Estimates for ideal, clean interfaces

Q: What does estimated r²SCAN+rVV10 give for P42/mnm RuO2(100) on Pm-3m RuAl(100)?
A: The interfacial work of separation is 3.73 J/m2.